{"formula": "Y2NiZnC", "sg": "P4/n", "xc": "ML-r2SCAN", "formation energy per atom [eV/atom]": -0.39}